Q: What does ML-r2SCAN+rVV10 give for amorphous Sb49Y27Al24 oxynitride with 22% N (remark: a learned potential made the glass)?
A: The formation energy is -2.24 eV/atom.

Q: What does ML-DFT-HSE06 give for amorphous As78S22 (remark: a learned potential made the glass)?
A: The predicted gap without tail states is 1.84 eV.

Task: estimate the ML-DFT-r2SCAN result for YMg3P2(20-1) surface in C2/m, No. 12.
Answer: surface energy 0.70 J/m²

Q: What does ML-r2SCAN+rVV10 give for ThNI (2L) (remark: this method failed a lab check)?
A: The work of separation is 0.277 J/m².

Q: What does ML-DFT-PBEsol give for AgBa2Li in P6_3/mmc, No. 194?
A: The resistivity at 300 K is 64 μΩ cm.

Task: estimate the ML-DFT-HSE06 result for CdBa2O3 in C2/c, No. 15.
Answer: electronic permittivity 3.94

Task: estimate the ML-r2SCAN+rVV10 result for Ba2CaMnAs2 in P-6m2.
Answer: bulk modulus 38.7 GPa

Q: What does ML-r2SCAN+rVV10 give for AuY(101) surface in Cmcm, No. 63?
A: The work function is 3.50 eV.

Task: estimate the ML-r2SCAN+rVV10 result for Sn87Hf13 metallic glass (2.301 g/cc) (remark: a learned potential made the glass).
Answer: formation energy 0.11 eV/atom

Task: estimate the ML-DD-r2SCANH with spin-orbit coupling result for ZnY4As4Te in I-4.
Answer: predicted band gap 0.75 eV

Task: estimate the ML-r2SCAN with HSE06 band edges result for the TaNi2–β-Ga2O3(100) interface (remark: this method failed a lab check).
Answer: electron barrier 0.35 eV

Q: What does ML-DFT-r2SCAN give for LaGe on Ga2AsP(110)?
A: The interface energy is -0.40 J/m².

Task: estimate the ML-r2SCAN+D4 result for CoGa3Te5As3 in I-4m2, No. 119.
Answer: mean lattice thermal conductivity with one isotope of each element at 300 K by the Boltzmann equation in r2SCAN 5.7 W/(m K)

Task: estimate the ML-HSE06+SOC result for the interface of In0.375Ga0.625As0.0625Sb0.9375 with In0.375Al0.625As0.625Sb0.375, strained to InP (001) (remark: this method failed a lab check).
Answer: hole barrier from the first layer into the second 0.80 eV

Task: estimate the ML-r2SCAN with HSE06 band edges result for the YGa2–BeTe(110) interface (remark: this method failed a lab check).
Answer: electron barrier 1.56 eV

Task: estimate the ML-DFT-HSE06 result for LiYC2O6 in Pmc2_1, No. 26.
Answer: energy of formation -2.25 eV per atom

Q: What does ML-DFT-r2SCAN give for Y4Zn3(011) surface in Pnma, No. 62?
A: The work function is 3.15 eV.

Q: What does ML-DFT-r2SCAN give for amorphous 42.9Nb2O5–57.1ZrO2 (mol%) (remark: a learned potential made the glass)?
A: The static dielectric constant is 23.2.

Q: What does ML-r2SCAN+rVV10 give for AgGeTaO5(110) surface in C2/c, No. 15?
A: The ionization potential is 6.47 eV.

Q: What does ML-DFT-r2SCAN give for amorphous 46In2O3–23.4HfO2–16.1ZnO–14.6SiO2 (mol%) (remark: a learned potential made the glass)?
A: The static dielectric constant is 15.4.

Task: estimate the ML-DFT-r2SCAN result for FeGe on Cd2SeTe(001).
Answer: interface energy 1.43 J/m²

Task: estimate the ML model of the study of a defect (r2SCAN, against HSE06's band edges) result for interstitial H in CaF2 in Fm-3m (remark: further charges may be stable).
Answer: defect's formation energy in mid-gap, under the growth that favours it 1.92 eV

Task: estimate the ML-r2SCAN+rVV10 on a learned potential's paths result for vacancy-mediated K self-diffusion in KSbP2Se6 in P2_1, No. 4 (ion charge: 2, path: the easiest).
Answer: migration barrier 0.74 eV

Task: estimate the ML-r2SCAN with HSE06 band edges result for the Nb3Ga–SiGe(001) interface (remark: this method failed a lab check).
Answer: electron barrier 0.51 eV